Learned estimates of DFT results (not first-principles results)

ML-r2SCAN+rVV10 gives Sr(111) on top of SnO<sub>2</sub>(101) (remark: this method failed a lab check) a W<sub>sep</sub> of 3.12 J/m².
ML-r2SCAN+rVV10 predicts that cubic Fr<sub>2</sub>KInF<sub>6</sub> in Fm-3m has a shear modulus G of 18.4 GPa.
ML-r²SCAN gives a neutral O vacancy in Sr6GeO8 in Fm-3m (O-rich) an E<sub>f</sub> of 5.17 eV.
ML-r²SCAN gives monoclinic Ge<sub>3</sub>CN<sub>2</sub> in C2/m a shear modulus G of 71 GPa.